Values estimated by a neural network for real and hypothetical materials:

Within ML-r2SCAN+rVV10, a-Si42H27C17N14 (mass density 2.032 g cm⁻³) (remark: a learned potential made the glass) is found to have a Young's modulus of 94 GPa.

CsPrP4O12 (Pbca) was studied in ML-DFT-r2SCAN (remark: 4f levels left out), where its estimated band gap equals 6.3 eV.